# ML estimates (not simulated directly)

ML-r²SCAN+U run on Au2V3TaO12 [R3m] finished: conduction-band effective mass = 4.5 m₀
ML-r²SCAN+rVV10 run on CdBaK2As2 [Pmc2_1] finished: conduction-band effective mass = 0.129 m₀
ML-r²SCAN+rVV10 run on Ga3S7 [Pc] finished: conduction-band effective mass = 1.43 m₀
ML-DFT (r2SCAN) run on MgFe3Ge2O8 [R-3m] finished: conduction-band effective mass = 0.39 m₀
ML-DFT (r2SCAN) run on Li4VO4F [Cc] finished: conduction-band effective mass = 13.6 m₀
ML-r²SCAN+rVV10 run on Sn16F14N2O [P21/m] finished: conduction-band effective mass = 0.80 m₀
ML-r²SCAN+rVV10 run on C8H9CoNO6 [P-1] finished: conduction-band effective mass = 5.8 m₀
ML-r²SCAN+rVV10 run on P7H7CO4 [P1] finished: conduction-band effective mass = 2.08 m₀